Machine-learning estimates for known or invented materials

Sb(0001) coating on La2SiO5(−101)
functional: ML-r²SCAN+rVV10 with HSE06 band edges
n-type Schottky barrier height: 3.51 eV

Li8PaV7O24 in R3, V and Pa on each other's sites, charge: 0
functional: ML-DFT (r2SCAN)
energy required to interchange two atoms on nearby lattice sites: 1.52 eV

ZnSiAs2 in I-42d, Al on Zn's site, in the growth that favours it most
functional: ML-r²SCAN with HSE06 band edges
remark: further charges may be stable
formation energy with the Fermi level at midgap: 0.52 eV

CdZnB2As4 in I-42m
functional: ML-r²SCAN+rVV10
bulk modulus B_0: 89 GPa

Cs2Ga9Rb(0 0 1) surface in I-4m2
functional: ML-DFT (r2SCAN)
surface formation energy: 0.52 J/m^2

a-AlAsSbSe (atomic ratio Al:As:Sb:Se = 8:50:9:33)
functional: ML-r²SCAN+D3
remark: a learned potential made the glass
energy of formation: -0.12 eV per atom

PbGeS2 in Ia-3d, at 300 K
functional: ML-r²SCAN+rVV10
lattice thermal conductivity κ_l in the absence of isotopic disorder: 1.30 W/(m K)

a-Si–B–Zr–O–N (21.1 at.% Si, 12.3 at.% B, 5 at.% Zr, 43.8 at.% O and 17.9 at.% N)
functional: ML-r²SCAN+rVV10
remark: a learned potential made the glass
mass per unit volume: 2.75 g cm⁻³